Surrogate-model predictions (not simulated directly):

When ZnO(10-10) with a Ga3PO7(11-20) overlayer is calculated with ML-r2SCAN+rVV10 with HSE06 band edges, the valence offset (film less substrate) is -1.23 eV.
We ran ML-HSE06 hybrid DFT on C19H16N2O2S (#2) and found that its predicted band gap is 3.27 eV.
When Pu7In4Co7Si15 (#7) is calculated with ML-r2SCAN meta-GGA, the formation energy is -0.51 eV/atom.
We ran ML-r2SCAN with HSE06 band edges on Mg on Al's site in GaAlP2 (P-4m2) (in the growth that favours it most) (remark: further charges may be stable) and found that its formation energy with Fermi level in mid gap is 0.58 eV.
We ran ML-r2SCAN+rVV10 with HSE06 band edges on Pnnm FeSe2(101) on I-42d ZnGeAs2(100) and found that its valence offset (film less substrate) is -0.40 eV.
We ran ML-HSE06+SOC on the InxAl1−xAs (x = 0.375)–GaAs1−xSbx (x = 0.125) heterointerface, strained to GaAs (001) (remark: this method failed a lab check) and found that its hole barrier from the first layer into the second is -0.41 eV.
We ran ML-r2SCAN+rVV10 on Co2AgTeSBr4 (#25) and found that its shear modulus is 12.8 GPa.
We ran ML-r2SCAN meta-GGA on Mg2TaIr3 (#166) and found that its formation energy is -0.58 eV/atom.
When Be2MnSnO6 (#2) is calculated with ML-r2SCAN+U, the electron effective mass is 2.9 m_e.
When non-crystalline BO1.072N0.285 is calculated with ML-r2SCAN with HSE06's shift (remark: a learned potential made the glass; this method failed a lab check), the predicted Tauc gap is 5.80 eV.
When the neutral point defect V_{Sc} in ScRuSi (#189) (Sc-rich regime) is calculated with ML-r2SCAN meta-GGA, the formation energy is 4.10 eV.
When the neutral point defect V_{Te} in BaInTe (#186) (Te-rich regime) is calculated with ML-r2SCAN meta-GGA, the formation energy is 3.42 eV.
We ran ML-r2SCAN meta-GGA on MgSO4·H2O (#61) and found that its shear modulus is 33.3 GPa.
When monolayer MoSi2N4 on Bi(01-12) is calculated with ML-r2SCAN+rVV10 with HSE06 band edges (remark: this method failed a lab check), the electron barrier is 0.38 eV.
We ran ML-r2SCAN meta-GGA on the (11-20) low-temperature 2H-BaMnO3 surface and found that its ionization potential is 4.32 eV.
We ran ML-HSE06 hybrid DFT on LiAg3S2 (#166) and found that its predicted band gap is 2.17 eV.